According to ML-r2SCAN on a learned potential's paths, Cd vacancy (Vac_Cd) diffusion in cadmium selenite (#62) (ion charge: 2, path: the easiest) has a diffusion barrier of 1.53 eV.
According to ML-HSE06 on a learned potential's paths, Cd vacancy (Vac_Cd) diffusion in Cd₃BN₃ (#194) (ion charge: 2, path: the easiest) has a diffusion barrier of 0.71 eV.
According to ML-HSE06 on a learned potential's paths, Mg vacancy (Vac_Mg) diffusion in Mg₃CdSe₄ (#215) (ion charge: 2, path: the easiest) has a diffusion barrier of 0.85 eV.
At the ML-r2SCAN on a learned potential's paths level, Tl migration by the vacancy mechanism in Hf4TlC2Bi3 (R-3m) (path: the easiest) shows a diffusion barrier of 0.76 eV.
At the ML-HSE06 on a learned potential's paths level, O migration by the vacancy mechanism in Y2O(CN2)2 (C2/c) (charge: -2, path: the easiest) shows a diffusion barrier of 1.51 eV.
According to ML-HSE06 on a learned potential's paths, Co vacancy (Vac_Co) diffusion in cobalt orthogermanate (#62) (ion charge: 2, path: the easiest) has a diffusion barrier of 0.70 eV.
According to ML-r2SCAN on a learned potential's paths, O vacancy (Vac_O) diffusion in Y₄Ni₂SnGeO₁₂ (#2) (ion charge: -2, path: the easiest) has a diffusion barrier of 0.75 eV.
According to ML-r2SCAN+rVV10 on a learned potential's paths, Sb vacancy (Vac_Sb) diffusion in Sb₂Po (#164) (path: the easiest) has a diffusion barrier of 0.80 eV.